# Values estimated by a neural network

Cr (I-43m), dilute V solute | ML-r²SCAN | enthalpy of solution from the pure element 0.02 eV
ZrCu2Ga (P63/mmc) | ML-r2SCAN+rVV10 | estimated electronic band gap 0.00 eV
monoclinic Zn2Al2O5 (Cm, no. 8) | ML-HSE | estimated electronic band gap 4.06 eV
monolayer ZrS3 on Pt(110) | ML-r2SCAN+rVV10 | energy per unit area to separate the interface into unrelaxed slabs 2.29 J/m2
monolayer bismuth telluride on a thallium (0001) electrode | ML-r2SCAN+rVV10 | energy per unit area to separate the interface into unrelaxed slabs 0.49 J/m2
monoclinic SrHfGeO5 (C2/c, no. 15) | ML-DD-r2SCANH with spin-orbit coupling | estimated electronic band gap 6.99 eV
(11-22)-oriented hexagonal Ba3SbAs surface (P63/mmc, no. 194) | ML-r2SCAN+rVV10 | IP 2.77 eV
monoclinic LaCu2Sb2 (Pm, no. 6) | ML-r²SCAN | B_0 76 GPa